Learned estimates of DFT results for materials that may not exist

crystal & symmetry & method & result \\
\hline
orthorhombic BaCuO2 & Cmcm & ML-r2SCAN+U & optical dielectric constant 4.7 \\
tetragonal CoMg2F6 & P-421c & ML-r2SCAN and HSE06 & optical dielectric constant 2.1 \\
Pb2VO2F5 & P-1 & ML-HSE06 hybrid DFT & optical dielectric constant 3.5 \\
orthorhombic BiInSe3 & Ama2 & ML-r2SCAN and r2SCAN+rVV10 & optical dielectric constant 10 \\
orthorhombic Fr2Ga8Sb4As7 & Cmmm & ML-r2SCANh & optical dielectric constant 10 \\
cubic Sr6GeO8 & Fm-3m & ML-HSE06 hybrid DFT & optical dielectric constant 3.2 \\
rhombohedral YOF & R-3m & ML-r2SCAN meta-GGA & ε_elec from r2SCAN 3.2 \\
monoclinic Sr4Ca2Zr3O10S2 & P21/c & ML-r2SCAN meta-GGA & ε_elec from r2SCAN 4.2 \\
monoclinic MnSn2NbO8 & P21 & ML-HSE06 hybrid DFT & optical dielectric constant 4.7 \\
monoclinic WV2O6 & Cm & ML-HSE06 hybrid DFT & optical dielectric constant 5.4 \\
monoclinic CdMoO2(PO4) & P21/c & ML-r2SCAN+U and HSE06 & optical dielectric constant 3.7 \\
cubic HgIn2Te4 & Fd-3m & ML-r2SCAN meta-GGA & ε_elec from r2SCAN 13 \\
rhombohedral Sr3Nb2O8 & R-3m & ML-r2SCANh & optical dielectric constant 3.3 \\
rhombohedral Hg2GeF6 & R3m & ML-r2SCAN and HSE06 & optical dielectric constant 2.9 \\
cubic Sr2HfSnO6 & Fm-3m & ML-r2SCAN meta-GGA & optical dielectric constant 3.9 \\
tetragonal NaLiS & P4/nmm & ML-r2SCAN meta-GGA & optical dielectric constant 3.6 \\